Estimates, from a fitted model

Each compound, then its ML-estimated total thermal conductivity [W/(m K)]
potassium silver sulfide KAg3S2: 0.470
InAs0.09P0.91: 20.0
ZrBr2.94Cl0.06: 1.37
La2AlH4PO9: 1.67
Cd6Co25Te27: 3.26
Ca2CdSi2O7 (No. 113): 2.30
scandium nickel oxide Sc2NiO4: 6.5
intermetallic Ga2Ni: 73
CsZnSnO3F: 1.80
copper mercury oxide CuHgO2: 4.35
Ge3Bi2MoO12: 1.56
pyrochlore dysprosium ruthenate: 3.82
Ba9Fe2Ge2P10: 1.02
dysprosium bismuth telluride DyBiTe (No. 216): 13.1
Ba3SeS2: 3.46
barium zirconium oxide Ba4Zr3O10: 2.79
KYMo2O8: 3.06
lithium zirconium tungsten oxide Li2ZrWO6 (No. 146): 3.43
lanthanum aluminum oxide La3Al5O12: 6.8
intermetallic Ca1.28Dy2.72Bi3: 2.42
Ge9P2Ru6Pt: 3.73
niobium silver selenide NbAg3Se4: 0.99
TmFeSb: 3.81
Mg2Ge0.05Si0.95: 5.4
Sm3Al5O12: 8.3
PtBiSeCl2: 1.15
intermetallic Ca2.7Y1.3Bi3 (No. 220): 1.49
Cd2Si2FeP5: 3.50
As8I1.5O1.5: 1.30
Ga0.2B0.8N: 28.5
calcium strontium iodide Ca0.3Sr0.7I2: 0.72
zirconium titanium cobalt antimonide Zr0.94Ti0.06CoSb (No. 216): 13.3